Ga6Hf2Ni27Pt12Ti13 (space group Cm) | ML-r2SCAN | ħω_p 1.89 eV
Ac-Pt-Mo compound Ac3Pt9Mo2 (space group Immm) | ML-r2SCAN | ħω_p 2.62 eV
Zr-Zn-Ga compound Zr3Zn4Ga2 (space group C2/m) | ML-r2SCAN | ħω_p 3.64 eV
strontium lanthanum titanium oxide Sr4LaTi5O15 (space group C2/m) | ML-r2SCAN+U | ħω_p 2.20 eV
Cr-Rh-Ir compound CrRh5Ir2 (space group I4/mmm) | ML-r2SCAN | ħω_p 6.88 eV
Zn2Fe2PtRhAu2 (space group Imm2) | ML-r2SCAN | ħω_p 5.00 eV
hafnium thorium iridium antimonide Hf3Th3IrSb2 (space group P-62m) | ML-r2SCAN | ħω_p 2.95 eV
AsPu2S2 (space group R-3m) | ML-r2SCAN+rVV10 | ħω_p 1.31 eV
barium manganese chromium oxide Ba2MnCrO6 (space group P4/mmm) | ML-r2SCAN+U | ħω_p 1.88 eV
V-Co-Be compound VCo3Be2 (space group Cmcm) | ML-r2SCAN | ħω_p 2.71 eV
La-Au-Sn compound La2Au3Sn (space group Fmmm) | ML-r2SCAN | ħω_p 2.99 eV
Nb-V-Co compound Nb2VCo9 (space group P4/mmm) | ML-r2SCAN | ħω_p 3.64 eV
SrIn9Au2 (space group P63/mmc) | ML-r2SCAN | ħω_p 4.68 eV
Sr-Cu-In compound SrCu2In2 (space group I4/mmm) | ML-r2SCAN | ħω_p 6.05 eV
ordered ScIn0.5Al0.5 (space group R-3) | ML-r2SCAN | ħω_p 2.93 eV
Ce-Pd-Bi compound Ce3PdBi (space group R-3) | ML-r2SCAN+rVV10 | ħω_p 1.39 eV
HfCu2Zn10 (space group Cmcm) | ML-r2SCAN | ħω_p 4.37 eV
Sr4Ca2MgIn2Au7 (space group P-62m) | ML-r2SCAN | ħω_p 3.54 eV
Cu-Al compound CuAl4 (space group I4/mmm) | ML-r2SCAN | ħω_p 9.13 eV
Gd-Ba-In compound GdBa2In (space group Fm-3m) | ML-r2SCAN | ħω_p 2.03 eV
Ta-Mn-Pt compound TaMnPt2 (space group P-62m) | ML-r2SCAN | ħω_p 3.25 eV
Pt2FeGa (space group P4/mmm) | ML-r2SCAN | ħω_p 4.20 eV
Fe-Co-Al compound FeCoAl4 (space group C2/m) | ML-r2SCAN | ħω_p 2.72 eV
Ti-Fe compound Ti3Fe5 (space group P4/mmm) | ML-r2SCAN | ħω_p 4.16 eV